Estimates for ideal, clean interfaces

[ML-predicted r²SCAN+rVV10] NaCl-type InTe(111)/cubic ZrB12(100): work of separation = 1.58 J/m2
[ML-predicted r²SCAN+rVV10] orthorhombic ScSi(010)/orthorhombic GeSe(001) (remark: this method failed a lab check: work of separation): work of separation = 1.42 J/m2